Values estimated by a neural network for real and hypothetical materials (not first-principles results):

Ba4Sr6Ca15Zn2Cu3 in P4mm
functional: ML-DFT (r2SCAN)
maximum plasma energy ħω_p: 2.14 eV